Machine-learning estimates, not calculations

InGaZnO₄ (indium gallium zinc oxide) [P2/m, no. 10], complex of substitutional silver on the indium site and substitutional iodine on the oxygen site (Ag_In–I_O), alloy in an ordered configuration | ML-predicted HSE06 | binding energy Eb (energy released on pairing) for neutral pair from neutral constituents 3.54 eV
w-AlN, complex of substitutional arsenic on the nitrogen site and substitutional arsenic on the nitrogen site (As_N–As_N) | ML-predicted HSE06 | binding energy Eb (energy released on pairing) for Fermi level in the middle of the gap 0.03 eV